A fitted model's guesses for real and hypothetical materials.

Formula & Method & Remark & Result \\
\hline
Pm-3m SrZrO3(110) on F-43m AlSb(110) & ML-r²SCAN+rVV10 & this method failed a lab check & work of interfacial separation 1.46 J m-2 \\
crystalline PdWN2 on amorphous HfO2 & ML-r2SCAN & a learned potential made the glass & unrelaxed Wad 1.88 J m-2 \\